Approximate values: calculated results with some random noise added.

The conduction band offset ΔE_c (positive if lower in the bottom layer) that approximate r²SCAN+rVV10 with HSE06 band edges assigns to SnSe2/HfSSe bilayer is about -0.2 eV.
When argon hopping between interstitial positions in Sc2O3 (Ia-3, bixbyite, neutral) is treated with approximate r2SCAN, the migration energy (E_m) for three-dimensional transport is 2.4 eV.
The ΔE_seg (bulk Si → interface) that approximate r2SCAN assigns to Li as an interstitial at the interface of Si0.75Ge0.25 on Si(001) (0.84×10¹⁴ per cm²) (remark: the alloy is an ordered stand-in) is -0.06 eV.
Note on arsenic incorporated on the nitrogen sublattice paired with lithium incorporated on the gallium sublattice in hexagonal GaN (remark: As_N–Li_Ga can rearrange into a lower defect): binding energy of the complex for neutral pair from neutral constituents (positive if bound) with approximate HSE06 is about 1.88 eV.
The approximate r²SCAN+rVV10 with HSE06 band edges functional places the valence band offset ΔE_v (positive if lower in the substrate) for a film of Fm-3m Li2Te(110) on I-42d CuInSe2(110) at -0.5 eV.
Next is vacancy-assisted diffusion of substitutional germanium on nickel sites in Ni (Fm-3m, fcc), where approximate r2SCAN puts the Q (diffusion) at 2.69 eV.
Note on gallium incorporated on the silicon sublattice paired with gallium incorporated on the silicon sublattice in alpha-quartz SiO2 (P3221): binding energy of the complex for neutral pair from neutral constituents (positive if bound) with approximate HSE06 is 0.5 eV.
If approximate r2SCAN is used for a Σ5(210) copper grain boundary with carbon occupying interstitial position 1, the resulting per-defect segregation energy is about -0.6 eV.
For the (3+/0) defect level above the top of the valence band for lithium incorporated on the magnesium sublattice paired with nitrogen incorporated on the oxygen sublattice in rock-salt MgO, the approximate PBE0 value is about 1.7 eV.
As for Pnnm CuSe2(010) on top of P4/nmm LaCuOSe(100) (remark: this method failed a lab check: a barrier's change between two metals on one substrate), the barrier height Φ_Bn with approximate r²SCAN+rVV10 with HSE06 band edges comes out at 1.64 eV.
The table lists the approximate r2SCAN (1+/1-) defect level above the top of the valence band for Li on Al's site next to Y on Al's site in wurtzite AlN (P63mc) (remark: the host may rearrange around Li_Al–Y_Al(+1)) as about 0.48 eV.
System: AlAs0.875P0.125/Al0.875Ga0.125As on GaAs(001); functional: approximate HSE06 + SOC; valence band offset ΔE_v (positive if lower in the second layer): -0.2 eV.
Here the highest solute-jump saddle-point energy E_sp for vacancy-assisted diffusion of substitutional nitrogen on oxygen sites in SnO (P4/nmm, tetragonal, -1 charge state) (remark: In r2SCAN, at the highest saddle, a mostly filled level lies 0.15 eV above the host's conduction edge, so with that method's gap the defect may not hold this charge there) is given by approximate HSE06 as 1.97 eV.
The conduction band offset ΔE_c (positive if lower in the bottom layer) that approximate r²SCAN+rVV10 with HSE06 band edges assigns to PbI2/HfNI bilayer is -0.22 eV.
Approximate r²SCAN with hybrid band edges valence band offset ΔE_v (positive if lower in the insulator) for the Ta0.9Sr0.1O2.35–4H-SiC interface (remark: a learned potential made the glass): 2.2 eV.
The value we adopt for the approximate r²SCAN+rVV10 with HSE06 band edges conduction band offset ΔE_c (positive if lower in the bottom layer) of PbBi2Te4/Bi2Te2S bilayer is about -0.27 eV.
Modelling F on O's site next to interstitial H in monoclinic ZrO2 (P21/c) with approximate HSE06, one finds that the binding energy of the complex for neutral pair from neutral constituents (positive if bound) is 2.87 eV.
